A machine-learned model estimated all of the following values to approximate the stated functional; they are not calculations or measurements. Some random noise has been added.

With surrogate r2SCAN, the segregation energy for the Na interstitial where Pd3Sn meets SiGe(001) (remark: an idealized interface) is about -0.7 eV.
Property: neutral-state binding energy; system: the 1NN complex of Ni at a site normally held by Si with one O atom in an interstitial position in SiGe, ordered as zinc blende (the real alloy is random); surrogate HSE06 value: 0.12 eV.
Estimated defect-defect binding energy for a pair of adjacent defects in bixbyite Sc2O3 comprising the Ti_i defect and F at a site normally held by O (remark: all defects neutral) (surrogate HSE06): -0.5 eV.
When a complex of the Au-on-Sc substitution and the Co_Sc substitutional defect at nearest-neighbour separation in Sc2O3 (Ia-3) is treated with surrogate HSE06, the binding energy (neutral pair relative to its separate neutral parts, positive if bound) is 0.3 eV.
At the surrogate HSE06 level, the neutral complex binding energy for the Pd_i defect immediately neighbouring the W_Sc substitutional defect in Sc2O3 (Ia-3) is about 1.3 eV.
In surrogate r2SCAN+rVV10, the relaxed film-substrate work of separation associated with Sn-ended Zr2SnC(0001) (211 MAX structure) covered first with Cl at a dose of 4.1e14 cm^-2 and then with Cr(110) (remark: this method has passed no lab check, and failed one on pairs that react) is 0.76 J/m².
